Task: estimate the ML-r²SCAN+rVV10 result for amorphous Si–Y–Sr–La–O–N (17.8 at.% Si, 14.2 at.% Y, 4.3 at.% Sr, 3.2 at.% La, 49.6 at.% O and 10.9 at.% N) (remark: a learned potential made the glass).
Answer: mass density ρm 4.23 g/cm3

Q: What does ML-r²SCAN+rVV10 give for a Va_Ga (q = 0) center in Y2In4Ga3As9 in I-4m2 (at the Ga-rich extreme)?
A: The formation energy is 2.83 eV.